formula	space group	system	theory	remark	result
Al4C3	R-3m, No. 166	Va_C, in the growth that favours it most	ML-r2SCAN with HSE06 band edges	further charges may be stable	formation energy with Fermi level in mid gap 1.54 eV
Ca5MgO6	C2/m	interstitial H	an ML model of the study of a defect (r2SCAN, against HSE06's band edges)	further charges may be stable	defect's formation energy in mid-gap, under the growth that favours it 1.42 eV
ZnP2S6	C2/c, No. 15	Mg_Zn, in the growth that favours it most	ML-r2SCAN with HSE06 band edges	further charges may be stable	formation energy with Fermi level in mid gap 0.15 eV
ScNaCs2Sb2	Ibam, No. 72	Te_Sb, in the growth that favours it most	ML-r2SCAN+rVV10 with HSE06 band edges	further charges may be stable	formation energy with Fermi level in mid gap 0.33 eV
monoclinic Ti3Bi4O12	-	F_O, in the growth that favours it most	ML-r2SCAN with HSE06 band edges	further charges may be stable	formation energy with Fermi level in mid gap -0.31 eV
Bi2PdRuHf2	I-42d, No. 122	Sn_Bi, in the growth that favours it most	ML-r2SCAN with HSE06 band edges	further charges may be stable	formation energy with Fermi level in mid gap 0.27 eV
BaRh4S8	C2/m	Al on S's site, in the growth that favours it most	ML-r2SCAN+rVV10 with HSE06 band edges	further charges may be stable	formation energy with Fermi level in mid gap 2.75 eV
MnPS4	P-1	interstitial Au	an ML model of the study of a defect (r2SCAN+rVV10, against HSE06's band edges)	further charges may be stable	defect's formation energy in mid-gap, under the growth that favours it 1.09 eV
TeO2	P2_12_12_1, No. 19	Cs_i	an ML model of the study of a defect (r2SCAN, against HSE06's band edges)	further charges may be stable	defect's formation energy in mid-gap, under the growth that favours it 2.84 eV
YCuTe2	P3m1	V on Y's site, in the growth that favours it most	ML-r2SCAN+rVV10 with HSE06 band edges	further charges may be stable	formation energy with Fermi level in mid gap 0.52 eV
Al5P3Te3	Cc, No. 9	Ga_Al	an ML model of the study of a defect (r2SCAN, against HSE06's band edges)	further charges may be stable	defect's formation energy in mid-gap, under the growth that favours it 0.07 eV
SnIn4Ge2Se13	P4_2/m, No. 84	Li_i	an ML model of the study of a defect (r2SCAN, against HSE06's band edges)	further charges may be stable	defect's formation energy in mid-gap, under the growth that favours it 0.09 eV
cubic W2ZrO8	P2_13, No. 198	H_i, in the growth that favours it most	ML-r2SCAN with HSE06 band edges	further charges may be stable	formation energy with Fermi level in mid gap -0.13 eV
Ag3LiTe2	P2_1/c, No. 14	Rh_Te	an ML model of the study of a defect (r2SCAN, against HSE06's band edges)	further charges may be stable	defect's formation energy in mid-gap, under the growth that favours it 2.29 eV
CdSiAsP	Cc	V on Si's site	an ML model of the study of a defect (r2SCAN, against HSE06's band edges)	further charges may be stable	defect's formation energy in mid-gap, under the growth that favours it 1.45 eV
PIn3Te4	Cc, No. 9	Sc_In, in the growth that favours it most	ML-r2SCAN+rVV10 with HSE06 band edges	further charges may be stable	formation energy with Fermi level in mid gap 1.05 eV
HfSrO3	Pm-3m, No. 221	Va_O, in the growth that favours it most	ML-r2SCAN with HSE06 band edges	further charges may be stable	formation energy with Fermi level in mid gap -1.39 eV
AlCuO2	P6_3/mmc, No. 194	Cr_Cu, in the growth that favours it most	ML-r2SCAN with HSE06 band edges	further charges may be stable	formation energy with Fermi level in mid gap 3.54 eV
InGa7As8	F-43m, No. 216	Rh_In	an ML model of the study of a defect (r2SCAN, against HSE06's band edges)	further charges may be stable	defect's formation energy in mid-gap, under the growth that favours it 1.99 eV
TaK2PO6	R3, No. 146	K_P	an ML model of the study of a defect (r2SCAN, against HSE06's band edges)	further charges may be stable	defect's formation energy in mid-gap, under the growth that favours it 3.64 eV
FeMg3P6	R-3c, No. 167	C_P, in the growth that favours it most	ML-r2SCAN+rVV10 with HSE06 band edges	further charges may be stable	formation energy with Fermi level in mid gap 2.61 eV
SnAuYS3	Cmcm, No. 63	Y_i, in the growth that favours it most	ML-r2SCAN with HSE06 band edges	further charges may be stable	formation energy with Fermi level in mid gap 3.30 eV
ZnS	F-43m	Se on S's site	an ML model of the study of a defect (r2SCAN+rVV10, against HSE06's band edges, with one trapped carrier's self-interaction removed)	further charges may be stable	defect's formation energy in mid-gap, under the growth that favours it 0.11 eV
Y3O4Cl	Cmcm, No. 63	Hf_Y, in the growth that favours it most	ML-r2SCAN with HSE06 band edges	further charges may be stable	formation energy with Fermi level in mid gap -1.35 eV